Source of all values: a machine-learned model estimating the named method's output, not calculations or measurements. Some random noise has been added.

Q: What is the ML-predicted hybrid DFT (HSE06) binding energy (positive if they attract) (between neutral defects) for the phosphorus-zirconium pair (P<sub>Ge</sub>–Zr<sub>i</sub>) in α-germanium? A: 1.03 eV.
For a defect pair of a fluorine substitutional and an iron substitutional (FGe–FeGe) in diamond-cubic Ge (Fd3̄m, No. 227), the association energy (neutral defects, energy released on pairing) at the ML-predicted hybrid DFT (HSE06) level of theory is 1.84 eV.
The ML-predicted hybrid DFT (HSE06) data give the Eb for neutral pair from neutral constituents (positive means attraction) for interstitial H next to interstitial Mo in diamond cubic Si (Fd-3m) as about 1.38 eV.
The ML-predicted hybrid DFT (HSE06) prediction for the pairing energy (neutral defects, positive = bound) of Cd on B's site next to interstitial Ru in BN (F-43m) is about 5.0 eV.
The ML-predicted hybrid DFT (HSE06) functional places the complex binding energy (isolated defects minus complex) for neutral pair from neutral constituents for the Na_Si-W_Ge associate in zinc blende SiGe (F-43m, #216, an ordered alloy) at about 1.7 eV.
The ML-predicted DFT (r2SCAN) functional places the segregation energy (dopant energy at the best interface site minus that inside the semiconductor) for the Os/Si(110) interface with an extra Zr atom between lattice sites (remark: an idealized interface) at -2.4 eV.
